# Approximate values from a learned model for possibly hypothetical materials

ML-RPBE gives the (111) Mg₁₄Mn₅Rh₂₁ surface in Cm a DFT (RPBE) adsorption energy for C* of 1.61 eV.
ML-HSE06 gives RbAmO₂ in R3̄m a clamped-ion dielectric permittivity ε(∞) of 3.81.
ML-r²SCAN+U and HSE06 predicts that SrMg₁₄FeO₁₆ in Pmmm has a clamped-ion dielectric permittivity ε(∞) of 3.17.
ML-r²SCAN0 gives trirutile Li₂GeF₆ a static dielectric constant κ of 5.75.
ML-r²SCAN, without spin-orbit coupling, over all directions gives KPaO3 in Pm-3m a conduction-band effective mass of 10.4 m₀.
ML-r²SCAN+rVV10 predicts that the (101) Sr₂Y₂O₅ surface in Cmcm has a VBM depth below vacuum of 4.40 eV.
ML-r²SCAN+rVV10 with HSE06 band edges predicts that a F substitutional on Te (F(Te)) in LaAg₂AlTe₄ in I4̄2m (in the growth that favours it most) (remark: further charges may be stable) has an E_form (E_F at midgap) of 2.16 eV.
ML-r²SCAN+rVV10 with HSE06 band edges predicts that Ag₂GeO₃(011) (P2₁2₁2₁) covered by TaB₂(0001) (P6/mmm) (remark: this method failed a lab check) has a Schottky barrier to the conduction band of -0.07 eV.
ML-r²SCAN with hybrid band edges predicts that the interface between amorphous Hf₀.₆La₀.₄O₁.₅₄N₀.₁₇ and GaP (remark: a learned potential made the glass; this method failed a lab check) has a ΔE_c (barrier for electrons) of 1.32 eV.
ML-HSE06 gives the (011) surface of BaTl2Se4 in Cccm (from the bulk band edges) a VBM depth below vacuum of 6.13 eV.
ML-r2SCAN gives Y₄Al₅Si₂ in P2/m a Drude plasma frequency of 3.50 eV.
ML-r²SCAN+rVV10 predicts that Al₄H₆C₂IN in P2₁/m has a conduction-band effective mass of 0.88 m₀.
ML-r²SCAN+rVV10 predicts that amorphous Ge31Ga15Te54 (remark: a learned potential made the glass) has a mass density ρ_m of 5.40 g cm⁻³.
ML-r2SCAN gives YZrS3 in C2/m an estimated E_gap of 0.00 eV.
ML-r²SCAN+rVV10 gives NaB(OLi)₄ in P2₁/c an estimated E_gap of 5.08 eV.
ML-HSE06 gives CuZrMoO₅ in Cmc2₁ an estimated E_gap of 1.17 eV.